{"compound": "In2 Pd9 Zr1", "space_group": "P4/mmm, #123", "method": "ML-r2SCAN", "shear elastic modulus [GPa]": 57}
{"compound": "Pt2 Sb5", "space_group": "C2/c, #15", "method": "ML-r2SCAN", "shear elastic modulus [GPa]": 45}
{"compound": "Zr2Co2GaAl9", "space_group": "P-1", "method": "ML-r2SCAN", "shear elastic modulus [GPa]": 82}
{"compound": "In2 Sc2 Se1", "space_group": "R-3m, #166", "method": "ML-r²SCAN+rVV10", "shear elastic modulus [GPa]": 26}
{"compound": "Rh5 Si1 Zn2", "space_group": "Cmmm, #65", "method": "ML-r2SCAN", "shear elastic modulus [GPa]": 89}
{"compound": "Bi2 Cl1 Rb2 Sr1", "space_group": "I-42m, #121", "method": "ML-r²SCAN+rVV10", "shear elastic modulus [GPa]": 8}
{"compound": "PbZrO3", "space_group": "Pnma", "method": "ML-r2SCAN", "shear elastic modulus [GPa]": 73}
{"compound": "O5 Si1 Tl2", "space_group": "C2/c, #15", "method": "ML-r2SCAN", "shear elastic modulus [GPa]": 38}